formula	space group	method	strongest infrared line's intensity [km/mol]
rhombohedral thallium cerium sulfide TlCeS₂	R-3m	ML-r2SCAN+rVV10 and HSE06	1359
Na3LiNiSeO6	C2	ML-r2SCAN+U and HSE06	1086